Surrogate-model predictions

{"formula": "Fm-3m TaN(100) on Fm-3m CaS(100)", "xc": "ML-r2SCAN+rVV10", "remark": "this method failed a lab check: work of separation", "ideal work of separation [J/m2]": 0.8}
{"formula": "Pm-3m KTaO3(100) on I-42d AgGaS2(101)", "xc": "ML-r2SCAN+rVV10", "ideal work of separation [J/m2]": 0.9}
{"formula": "P63/mmc NbSe2(0001) on P63/mmc Ru(10-10)", "xc": "ML-r2SCAN+rVV10", "ideal work of separation [J/m2]": 2.2}
{"formula": "Hf5Al3N (10-11) deposited on KBiS2 (10-14)", "xc": "ML-r2SCAN+rVV10", "remark": "this method failed a lab check: work of separation", "ideal work of separation [J/m2]": 2.3}
{"formula": "RhTe (10-10) deposited on SrHCl (001)", "xc": "ML-r2SCAN+rVV10", "remark": "this method failed a lab check: work of separation", "ideal work of separation [J/m2]": 0.2}
{"formula": "Mg (0001) in contact with Ni2B (101) (CuAl2 structure)", "xc": "ML-r2SCAN+rVV10", "remark": "this method has passed no lab check, and failed one on pairs that react", "ideal work of separation [J/m2]": 3}
{"formula": "Pb3O4 (100) deposited on LiZnP (110)", "xc": "ML-r2SCAN+rVV10", "ideal work of separation [J/m2]": 1.5}
{"formula": "Bi2Ir2O7 (111) deposited on CaAgAs (10-10)", "xc": "ML-r2SCAN+rVV10", "remark": "this method failed a lab check: work of separation", "ideal work of separation [J/m2]": 1.8}
{"formula": "BaS3 (100) deposited on cubic SrZrO3 (100)", "xc": "ML-r2SCAN+rVV10", "ideal work of separation [J/m2]": 0.8}
{"formula": "P42/mnm MoO2(101) on I4/m Ti5Te4(110)", "xc": "ML-r2SCAN+rVV10", "ideal work of separation [J/m2]": 1.4}
{"formula": "Co2MnAl (111) deposited on Pt (110)", "xc": "ML-r2SCAN+rVV10", "ideal work of separation [J/m2]": 5.6}
{"formula": "Pn-3m Cu2O(111) on P21/c SrBiO3(011)", "xc": "ML-r2SCAN+rVV10", "ideal work of separation [J/m2]": 1.3}